{"compound": "β-(AlₓGa₁₋ₓ)₂O₃ (x = 0.625)/β-Ga₂O₃ heterojunction, strained to β-Ga₂O₃ (001)", "method": "an ML model of a dielectric-dependent hybrid + spin-orbit coupling", "remark": "this method failed a lab check", "VBM of the first layer relative to the second layer [eV]": -0.18}
{"compound": "LaAlO3/Ba0.5Ca0.5Sn0.75Ge0.25O3 on NaTa0.75Nb0.25O3(001)", "method": "an ML model of a dielectric-dependent hybrid + spin-orbit coupling", "remark": "this method failed a lab check", "VBM of the first layer relative to the second layer [eV]": 0.60}